All values below are estimates from a machine-learned model of what the named method would give, not calculations or measurements. Some random noise has been added.

For the lead(111)/V-terminated vanadium aluminum carbide (0001) boundary decorated with 1/3 ML of chlorine (remark: this method has passed no lab check, and failed one on pairs that react), surrogate r2SCAN+rVV10 gives the work of separation as about 1.4 J m-2.
Checked the surrogate DFT-HSE06 sequential binding energy (energy with which the preformed neutral cluster holds one further neutral interstitial) for one boron atom in an interstitial position held at a vacancy with four Be on neighbouring lattice sites in diamond cubic Si (Fd-3m) and got 3.7 eV.
In surrogate DFT-r2SCAN, the solute segregation energy (energy with the dopant at its preferred interface site less that with it in the semiconductor) associated with one gallium atom in place of a host Ge atom where HfGe meets germanium(110) (remark: an idealized interface) is -0.5 eV.
Within surrogate DFT-HSE06, the Eb (neutral defects, positive if bound) for the molybdenum–phosphorus complex (Mo_{i}–P_{O}) in O4SiZr (#141) comes to 4.8 eV.
The surrogate DFT-r2SCAN value of the bulk-to-interface transfer energy (dopant energy at the best interface site minus that in the semiconductor) for the cobalt interstitial at the interface that silicon(100) forms with palladium monogermanide (remark: an idealized interface) is -1.4 eV.
The table lists the surrogate DFT-r2SCAN dopant segregation energy (best interface site relative to the semiconductor interior, negative if the interface is preferred) for a single hafnium interstitial at the buried interface of bismuth-covered silicon(100) (remark: an idealized interface) as -0.9 eV.
